Estimated by a model fitted to DFT

When cubic TlBr(110) on pyrochlore La₂Zr₂O₇(110) is calculated with surrogate r²SCAN+rVV10, the work of separation (WoS) is 0.58 J m-2.
We ran surrogate r²SCAN+rVV10 on Im-3m Ra(110) on P63/mmc Ti2InN(0001) and found that its work of separation (WoS) is 1.54 J m-2.
When Fm-3m BaSe(100) on P42/m PdS(001) is calculated with surrogate r²SCAN+rVV10, the work of separation (WoS) is 0.94 J m-2.
When cubic Xe(111) on orthorhombic Ag₂O₃(010) is calculated with surrogate r²SCAN+rVV10, the work of separation (WoS) is 0.31 J m-2.
We ran surrogate r²SCAN+rVV10 on Cmcm ScGe(001) on C2/m CuAl(11-2) and found that its work of separation (WoS) is 2.29 J m-2.
We ran surrogate r²SCAN+rVV10 on the Li(110)/YAlO₃(001) interface (remark: this method failed a lab check: a work of adhesion's change between two substrates) and found that its interfacial cleavage energy is 1.35 J m-2.
We ran surrogate r²SCAN+rVV10 on rhombohedral MoB₂(101̄1) on rhombohedral KTbS₂(101̄4) (remark: this method failed a lab check: work of separation) and found that its work of separation (WoS) is 1.54 J m-2.
We ran surrogate r²SCAN+rVV10 on the Ti(0001)/SrSnO₃(001) interface (remark: this method failed a lab check: a work of adhesion's change between two substrates) and found that its interfacial cleavage energy is 4.95 J m-2.
We ran surrogate r²SCAN+rVV10 on β-Mo₂N(101) on SnSe(100) (Pnma) (remark: this method failed a lab check: work of separation) and found that its work of separation (WoS) is 2.61 J m-2.
When Pmmn TaNi3(100) on Pnma Cr3C(001) is calculated with surrogate r²SCAN+rVV10, the work of separation (WoS) is 5.13 J m-2.
We ran surrogate r²SCAN+rVV10 on tetragonal FePt(001) on stannite Cu₂CdSnTe₄(001) (remark: this method failed a lab check: work of separation) and found that its work of separation (WoS) is 2.54 J m-2.
We ran surrogate r²SCAN+rVV10 on Cmcm CaAg(010) on P-421m BaTe3(101) (remark: this method failed a lab check: work of separation) and found that its work of separation (WoS) is 2.13 J m-2.
We ran surrogate r²SCAN+rVV10 on P6/mmm ScB2(11-20) on Im-3m W(111) and found that its work of separation (WoS) is 4.27 J m-2.
When tetragonal Sn(100) on rhombohedral Ga₂O₃(101̄1) is calculated with surrogate r²SCAN+rVV10 (remark: this method failed a lab check: work of separation), the work of separation (WoS) is 0.86 J m-2.
When P63/mmc PdTe(0001) on P42/mnm MoO2(001) is calculated with surrogate r²SCAN+rVV10, the work of separation (WoS) is 1.47 J m-2.
We ran surrogate r²SCAN+rVV10 on TiO₂(100) (P4₂/mnm) on rhombohedral RbErS₂(101̄4) and found that its work of separation (WoS) is 0.66 J m-2.
We ran surrogate r²SCAN+rVV10 on hexagonal Ti₂InN(101̄0) on bcc Na(110) and found that its work of separation (WoS) is 0.8 J m-2.
We ran surrogate r²SCAN+rVV10 on Pm-3m HoTl(110) on C2/m AlNbO4(110) (remark: this method failed a lab check: work of separation) and found that its work of separation (WoS) is 1.88 J m-2.
We ran surrogate r²SCAN+rVV10 on cubic GeTe(100) on cubic LiCl(100) and found that its work of separation (WoS) is 0.24 J m-2.
We ran surrogate r²SCAN+rVV10 on P4/mmm CuAu(101) on Pm-3m SrHg(110) and found that its work of separation (WoS) is 2.07 J m-2.
We ran surrogate r²SCAN+rVV10 on cubic VH₂(111) on cubic LuRh₂(111) and found that its work of separation (WoS) is 3.54 J m-2.
We ran surrogate r²SCAN+rVV10 on Pm-3m LaPd3(110) on Pmn21 WTe2(001) and found that its work of separation (WoS) is 1.34 J m-2.
We ran surrogate r²SCAN+rVV10 on Fm-3m Pd(111) on R-3m KTbS2(0001) (remark: this method failed a lab check: work of separation) and found that its work of separation (WoS) is 0.51 J m-2.
We ran surrogate r²SCAN+rVV10 on orthorhombic YGe₃(010) on cubic ZrRu(110) and found that its work of separation (WoS) is 3.73 J m-2.
When hexagonal Mg(0001) on NiAs-type RhTe(101̄1) is calculated with surrogate r²SCAN+rVV10, the work of separation (WoS) is 1.95 J m-2.
When perovskite LaLuO₃(100) on cubic Cu₃NbSe₄(110) is calculated with surrogate r²SCAN+rVV10, the work of separation (WoS) is 1.03 J m-2.
We ran surrogate r²SCAN+rVV10 on hexagonal Sc₅Si₃(0001) on cubic Li₂S(111) (remark: this method failed a lab check: work of separation) and found that its work of separation (WoS) is 0.97 J m-2.
We ran surrogate r²SCAN+rVV10 on cubic Cu₃Au(110) on trigonal BeF₂(101̄1) (remark: this method failed a lab check: work of separation) and found that its work of separation (WoS) is 0.62 J m-2.
We ran surrogate r²SCAN+rVV10 on cubic PdCu₃(110) on cubic TiC(100) and found that its work of separation (WoS) is 2.46 J m-2.
When orthorhombic YGe(010) on bcc Ta(110) is calculated with surrogate r²SCAN+rVV10, the work of separation (WoS) is 3.39 J m-2.
When P6/mmm HfB2(10-11) on Pa-3 RuTe2(111) is calculated with surrogate r²SCAN+rVV10 (remark: this method failed a lab check: work of separation), the work of separation (WoS) is 1.97 J m-2.
We ran surrogate r²SCAN+rVV10 on hexagonal TaS₂(0001) on Mn5Si3-type Y₅Si₃(101̄0) and found that its work of separation (WoS) is 2.78 J m-2.